Machine-learning estimates, not calculations

| Compound | Method | Remark | W_sep [J m⁻²] |
|---|---|---|---|
| Pm-3n V3Sn(100) on a F-43m BAs(110) substrate | ML-r2SCAN+rVV10 | this method failed a lab check: work of separation | 2.56 |
| Im-3m Nb(110) on a P63/mcm Y5Ge3(0001) substrate | ML-r2SCAN+rVV10 | - | 2.83 |
| AgMg(110) on PtSi(011) (MnP structure) | ML-r2SCAN+rVV10 | this method has passed no lab check, and failed one on pairs that react | 2.24 |
| Im-3m V(100) on an I41/amd HfSiO4(110) substrate | ML-r2SCAN+rVV10 | this method failed a lab check: work of separation | 1.83 |
| Pnnm PtGe2(110) on a R-3m PtCoO2(01-12) substrate | ML-r2SCAN+rVV10 | - | 1.62 |
| P63/mmc Ti(0001) on an I-42m Cu2HgSiTe4(001) substrate | ML-r2SCAN+rVV10 | this method failed a lab check: work of separation | 2.55 |
| Pm-3m TmTl(110) on Pm-3m NdCd(110) | ML-r2SCAN+rVV10 | - | 2.13 |
| rutile-structured OsO2(110)–Ni(111) interface | ML-r2SCAN+rVV10 | this method has passed no lab check, and failed one on pairs that react | 2.48 |
| P63/mmc La(0001) on P63/mmc Nb2AlC(0001) | ML-r2SCAN+rVV10 | - | 3.08 |
| P-3m1 PdTe2(0001) on Fm-3m YH2(111) | ML-r2SCAN+rVV10 | - | 1.58 |
| P63/mmc NiSb(10-10) on Pnma HfSi(001) | ML-r2SCAN+rVV10 | - | 1.75 |
| C2/m Ni3Sn4(001) on an I4/mcm Co2B(110) substrate | ML-r2SCAN+rVV10 | - | 3.45 |